Surrogate-model predictions

wurtzite GaN, nearest-neighbor pair of an O interstitial and substitutional Mn on the Ga sublattice / ML-HSE06 / reaction energy gain for Mn_Ga(+1) + O_i(0) → Mn_Ga–O_i(+1): 0.87 eV
low quartz (SiO2), Be on Si's site next to Hf on Si's site / estimated HSE06 / defect-pair binding energy for Be_Si(+1) + Hf_Si(0) → Be_Si–Hf_Si(+1): 0.91 eV
monoclinic ZrO2 in P21/c, Ag_Zr-C_O complex / ML-estimated HSE06 / defect-pair binding energy for Ag_Zr(-3) + C_O(+6) → Ag_Zr–C_O(+3): 4.13 eV
monoclinic HfO2 in P21/c, beryllium interstitial beside nitrogen in place of one oxygen atom / estimated HSE06 / fixed-charge binding energy (q = +4): -0.81 eV
beta-Ga2O3, La_Ga-O_i pair / surrogate HSE06 (remark: shallow levels aren't counted) / transition level above valence band (+2/+1): 0.62 eV
SiC in F-43m, S migration by the interstitial mechanism, 3C, charge -2 / ML-HSE06 / migration barrier: 1.86 eV
silicon, sodium interstitial beside interstitial sodium / ML-HSE06 / pair binding energy at total charge 0: -0.03 eV